the AlAs/In₀.₁₈₇₅Al₀.₃₁₂₅Ga₀.₅As heterojunction, coherently strained to (001)-oriented In₀.₃₁₂₅Al₀.₆₈₇₅As₀.₈₇₅Sb₀.₁₂₅ was studied in ML-HSE06 + spin-orbit coupling (remark: this method failed a lab check), where its valence-band offset (AlAs minus In₀.₁₈₇₅Al₀.₃₁₂₅Ga₀.₅As) equals -0.35 eV.
the GaAsP (37.5% P)/In₀.₁₈₇₅Al₀.₈₁₂₅As₀.₈₇₅P₀.₁₂₅ heterojunction, coherently strained to (001)-oriented InP was studied in ML-HSE06 + spin-orbit coupling (remark: this method failed a lab check), where its valence-band offset (GaAs₀.₆₂₅P₀.₃₇₅ minus In₀.₁₈₇₅Al₀.₈₁₂₅As₀.₈₇₅P₀.₁₂₅) equals 0.47 eV.
the InGaAs (43.75% In)/InP heterojunction, coherently strained to (001)-oriented In₀.₇₅Al₀.₂₅As was studied in ML-HSE06 + spin-orbit coupling (remark: this method failed a lab check), where its valence-band offset (In₀.₄₃₇₅Ga₀.₅₆₂₅As minus InP) equals 0.45 eV.
Within ML-HSE06 + spin-orbit coupling, Zn0.375Cd0.625S0.0625Se0.9375/In0.1875Al0.8125As0.5Sb0.5 on Al0.625Ga0.375Sb(001) (remark: this method failed a lab check) is found to have a valence-band offset (Zn₀.₃₇₅Cd₀.₆₂₅S₀.₀₆₂₅Se₀.₉₃₇₅ minus In₀.₁₈₇₅Al₀.₈₁₂₅As₀.₅Sb₀.₅) of -0.85 eV.
Within ML-HSE06 + spin-orbit coupling, Ge0.875Sn0.125/Si0.71875Ge0.1875Sn0.09375 on Si0.25Ge0.75(110) (remark: this method failed a lab check) is found to have a valence-band offset (Ge₀.₈₇₅Sn₀.₁₂₅ minus Si₀.₇₁₈₇₅Ge₀.₁₈₇₅Sn₀.₀₉₃₇₅) of 0.72 eV.
Within ML-HSE06 + spin-orbit coupling, the AlGaAs (62.5% Al)/SiGe (78.125% Ge) heterojunction, coherently strained to (001)-oriented AlAs₀.₃₁₂₅P₀.₆₈₇₅ (remark: this method failed a lab check) is found to have a valence-band offset (Al₀.₆₂₅Ga₀.₃₇₅As minus Si₀.₂₁₈₇₅Ge₀.₇₈₁₂₅) of -0.80 eV.
Within ML-HSE06 + spin-orbit coupling, AlAs0.9375Sb0.0625/In0.125Al0.375Ga0.5As0.75Sb0.25 on ZnSe(001) (remark: this method failed a lab check) is found to have a valence-band offset (AlAs₀.₉₃₇₅Sb₀.₀₆₂₅ minus In₀.₁₂₅Al₀.₃₇₅Ga₀.₅As₀.₇₅Sb₀.₂₅) of -0.68 eV.
GaAs/In0.125Al0.1875Ga0.6875As on Al0.875Ga0.125As(001) was studied in ML-HSE06 + spin-orbit coupling (remark: this method failed a lab check), where its valence-band offset (GaAs minus In₀.₁₂₅Al₀.₁₈₇₅Ga₀.₆₈₇₅As) equals 0.07 eV.